Surrogate-model predictions for possibly hypothetical materials:

When AuSbS in Pca2_1, #29 (T/K = 300) is calculated with ML-DFT-r2SCAN, the lattice contribution to thermal conductivity in the isotopically pure limit is 5 W/m·K.

When a neutral N vacancy defect in Ga2InN in Cmcm, #63 (under nitrogen-rich conditions) is calculated with ML-DFT-r2SCAN, the E_form is 1.3 eV.